Estimated by a model fitted to DFT

compound	theory	remark	work of separation [J m-2]
cubic FeNi3 (100)/orthorhombic potassium triselenide (010)	estimated r2SCAN+rVV10	this method failed a lab check: work of separation	2.63
tetragonal potassium azide (112)/cubic sodium chloride (100)	estimated r2SCAN+rVV10	-	0.26
rhombohedral RbLuO2 (0001)/orthorhombic strontium zinc oxide (100)	estimated r2SCAN+rVV10	-	0.47
thallium (0001)/Pt-terminated PtCoO2 (0001) stack	estimated r2SCAN+rVV10	this method has passed no lab check, and failed one on pairs that react	3.24
Pnnm InS(010) on P42/mnm FeF2(101)	estimated r2SCAN+rVV10	-	1
trigonal platinum diselenide (0001)/cubic TiIr3 (110)	estimated r2SCAN+rVV10	-	2.03
palladium (111)/hafnium germanate (001) stack	estimated r2SCAN+rVV10	this method failed a lab check: a work of adhesion's change between two substrates	1.08
monoclinic hafnium tritelluride (001)/monoclinic Ti8Se3 (001)	estimated r2SCAN+rVV10	-	1.74
Fm-3m RbBr(110) on Pnma LaLuO3(100)	estimated r2SCAN+rVV10	-	0.49
Pnma IrSi(011) on P4/nbm BaAl2Te4(100)	estimated r2SCAN+rVV10	this method failed a lab check: work of separation	0.5
Pm-3m MgAg(100) on Pmn21 Te2SO7(110)	estimated r2SCAN+rVV10	this method failed a lab check: work of separation	1.71
R-3c AlF3(01-12) on P4/mmm K2PtCl4(001)	estimated r2SCAN+rVV10	-	0.21
hexagonal palladium silicide (0001)/hexagonal pentatitanium trisilicide (0001)	estimated r2SCAN+rVV10	-	3.71
tetragonal tungsten disilicide (001)/rock-salt nickel oxide (100)	estimated r2SCAN+rVV10	this method failed a lab check: work of separation	1.4
tetragonal Nb5Ge3 (110)/orthorhombic barium iodide (101)	estimated r2SCAN+rVV10	this method failed a lab check: work of separation	0.9
R-3m TlBiTe2(10-14) on F-43m GaSb(110)	estimated r2SCAN+rVV10	-	0.64
Pm-3m TmTl(100) on F-43m InP(100)	estimated r2SCAN+rVV10	this method failed a lab check: work of separation	2.9
P4/nmm TaMoN(001) on Pnma BaCO3(001)	estimated r2SCAN+rVV10	this method failed a lab check: work of separation	0.79
orthorhombic scandium aluminate (100)/tetragonal hafnium oxide (100)	estimated r2SCAN+rVV10	-	2.35
tetragonal lanthanum copper oxyselenide (102)/rock-salt potassium hydride (100)	estimated r2SCAN+rVV10	-	0.55
bcc tungsten (111)/tetragonal molybdenum disilicide (001)	estimated r2SCAN+rVV10	-	4.65
hexagonal palladium silicide (0001)/tetragonal tungsten disilicide (101)	estimated r2SCAN+rVV10	-	3.14
hexagonal Ta2GaC (0001)/orthorhombic YCuS2 (100)	estimated r2SCAN+rVV10	this method failed a lab check: work of separation	2.15
AlB2-type ThNi2 (10-10)/orthorhombic Ru5Si3 (110)	estimated r2SCAN+rVV10	-	4.94